| crystal | space group | method | K0 [GPa] |
|---|---|---|---|
| SnBi6O12 | P1 | ML-r2SCAN | 74 |
| Mg6Fe8Co9Cu2 | Pmm2 | ML-r2SCAN | 116 |
| HfZn4Ge9N16 | I4/m | ML-r2SCAN | 190 |
| TmAu2 | I4/mmm | ML-r2SCAN | 119 |